Surrogate-model predictions

Within surrogate r2SCAN+rVV10, cubic niobium carbide (100) on top of bcc vanadium (100) is found to have a work of interfacial separation of 3.79 J/m^2.
Within surrogate r2SCAN+rVV10, rhombohedral diyttrium carbide (0001) on top of orthorhombic Ba2ZnAs2 (110) (remark: this method failed a lab check: work of separation) is found to have a work of interfacial separation of 0.91 J/m^2.